# Machine-learning estimates for possibly hypothetical materials

Crystal & Symmetry & Case & Method & Work function [eV] \\
\hline
Ca$_{2}$SnN & #63 & (011)-oriented surface & ML-r2SCAN & 3.1 \\
Sc$_{2}$SiC$_{2}$ & #139 & (101)-oriented surface & ML-r2SCAN & 2.9 \\